Estimates, from a fitted model

ML-estimated formation energy [eV/at.]
Cs₂CCl₆ (Fm3̄m, no. 225) -1.4
CaSbF₅ -3.2
Mo2.54Pt0.46 -0.07
Ni₀.₁₆₈₉B₄.₀₅₃₁C -0.11
SnAgF₅ -2.2
PPd₂ -0.52
Cu₂Lu₄Nb₂O₁₃ -3.0
Ni₅Ho₂Ge₇ -0.56
NiSn₂Mg -0.28
TlRbO₂ -1.2
LuKCs₂Cl₆ -2.5
YbOH -2.2
Ge₀.₆Sn₀.₄ 0.02
Pb₁.₉Bi₀.₁Ni (I4/mcm, no. 140) -0.02
AgHf -0.13
CoCa₃PI₅ -1.4
Mg₄Si₃C -0.10
Ta₁.₆₄Nb₂.₃₆C₂.₆₈ -0.70
ORh -0.70
I4/mmm AgCu4 0.03
Er4FeS7 -2.0
BiO₃ -0.72
CsNi₂PPd₂O₉ -1.4
Zn₄Ho -0.37
Mn₂Ge -0.18
BiAg₃Se₃ -0.20
Sm₁.₉₂Gd₀.₀₈MgIrO₆ -2.8
Fe₂DyGd₄Si₂B₂ -0.56
CdLi₂O₂ -1.8
Zn₂N₆ 0.43
MnSi2 -0.28
Ce4SnO8 -3.4